Estimates, from a fitted model

Columns: ML-estimated volume per atom [Å³]; ML-estimated melting temperature T_m [K]; ML-estimated thermal expansion coefficient α [10⁻⁶/K]; ML-estimated coefficient of thermal conductivity [W/(m K)]; ML-estimated formation enthalpy [eV/atom]
BaHf2F10 | 14.99 1028 16 1.49 -4.07
Tb3SiAgSe7 | 23.4 1462 11 0.74 -1.49
Ta4S9I8 | 29.1 908 23 1.56 -0.69
BaGeAu | 27.6 1313 15 3.77 -0.69
Sr2B5FO9 | 11.08 1487 14 2.30 -3.03
KSnSe2 | 28.4 951 22 2.04 -0.85
AlNd3NiSe7 | 24.0 1531 11 0.91 -1.63
LuF2 | 14.08 1504 15 11.7 -3.63
H2Se | 17.22 298 26 4.19 -0.06
CuMn2Al4 (C2/m) | 14.21 1284 15 18.0 -0.25
Cr3NiAs | 12.96 1423 13 4.81 -0.20
Sr2PbIrO6 | 14.36 1569 10 1.93 -1.89
Pr2C14H8O3 | 11.11 846 21 2.55 -0.42
Ga3S4 | 21.8 1332 10 2.53 -1.04
AgOsCl6 | 24.5 551 26 0.95 -0.65
BaSSi2O8 | 13.20 1285 14 2.48 -2.76
Cs6Hg4TePt2Br22 | 35.0 732 35 0.269 -1.07
PtVZr | 16.88 1921 9 5.4 -0.68
C32H22MgN8O4Se4 | 11.64 564 26 2.99 -0.01
HfZnH4O2F6 (P2_1/c) | 10.23 698 16 1.30 -2.45
Pb(Ir3S4)2 | 17.44 1677 7.4 5.4 -0.43
CCaFKS3 | 22.1 982 22 1.48 -1.61
SrCdO2 | 14.75 1936 14 4.08 -2.21
V2AlSn2 | 17.47 1382 12 3.37 -0.18